Surrogate-model predictions

With estimated r2SCAN+rVV10, we obtain for trigonal titanium diselenide (0001) with a cementite-type Cr₃C (010) overlayer a work of separation of 2.41 J/m².
Calculations on Fm-3m Ag(100) on I-42m Cu2CdSiTe4(103) with estimated r2SCAN+rVV10 (remark: this method failed a lab check: work of separation) yield a work of separation of 1.01 J/m².
With estimated r2SCAN+rVV10, we obtain for tetragonal Rb₂HgO₂ (101) with a trigonal aluminum phosphate (0001) overlayer a work of separation of 0.57 J/m².
Calculations on Pm-3m LiTl(110) on P4/mbm V3B2(100) with estimated r2SCAN+rVV10 yield a work of separation of 2.42 J/m².
Calculations on grossite calcium dialuminate (100) with a CsCl-type YbIn (111) overlayer with estimated r2SCAN+rVV10 (remark: this method failed a lab check: work of separation) yield a work of separation of 1.36 J/m².
Calculations on tetragonal dihafnium silicide (101) with a cubic cobalt disilicide (111) overlayer with estimated r2SCAN+rVV10 yield a work of separation of 3.64 J/m².
With estimated r2SCAN+rVV10, we obtain for tetragonal ditungsten boride (101) with a C15 ZrW₂ (110) overlayer a work of separation of 6.91 J/m².
Calculations on P4/mmm FePt(101) on Fm-3m Pb(100) with estimated r2SCAN+rVV10 yield a work of separation of 1.95 J/m².
Calculations on trigonal lanthanum oxide (0001) with a trigonal tin diselenide (0001) overlayer with estimated r2SCAN+rVV10 yield a work of separation of 0.51 J/m².
Calculations on orthorhombic zinc monoantimonide (001) with a trigonal thulium oxysulfide (0001) overlayer with estimated r2SCAN+rVV10 yield a work of separation of 0.85 J/m².
With estimated r2SCAN+rVV10, we obtain for orthorhombic LaAsTe (100) with a bcc vanadium (110) overlayer (remark: this method failed a lab check: work of separation) a work of separation of 2.4 J/m².
Calculations on Cmcm ZrGe2(010) on Fm-3m LuN(100) with estimated r2SCAN+rVV10 (remark: this method failed a lab check: work of separation) yield a work of separation of 1.41 J/m².